Within ML-r2SCAN, a neutral Ni vacancy in Zr4CoNi [I422] (Ni-rich) is found to have a formation energy of 1.92 eV.
A neutral Si vacancy in Mg2Ru5Si4 [Pbam] (Si-rich) was studied in ML-r2SCAN, where its formation energy equals 3.03 eV.